Surrogate-model predictions for possibly hypothetical materials (not simulated directly).

[ML-r2SCAN+U] Te4OF6 (#15): density-of-states mass m_d* for holes = 4 mₑ
[ML-r2SCAN+rVV10 with HSE06 band edges] Mg2Cd2Bi2S7 (P2/m), S on Cd's site, in the growth that favours it most (remark: further charges may be stable): E_form at the VBM (q = -1) = 2.5 eV
[ML-r2SCAN] Ru2Ga2V (I4/mmm): spontaneous magnetization = 0.04 T
[ML-r2SCAN] PdIn4 (#123): volume-normalised absorption cross-section of a small spherical particle in water over 400–700 nm = 11 μm²/μm³
[ML-r2SCAN+rVV10 and r2SCAN] Ba2GeSe4 (#82): maximum longitudinal piezoelectric modulus e = 0.4 C/m2
[ML-r2SCAN+rVV10 and r2SCAN] Rb2ZnBr4 (#11): I_IR of the strongest band = 87 km/mol
[ML-r2SCAN+rVV10 shifted to the HSE06 gap] K2AgScP2 (#72): refractive index at 589 nm = 3.1
[ML-r2SCAN] V2Mn3CoGa2 (R3m): Debye temperature = 402 K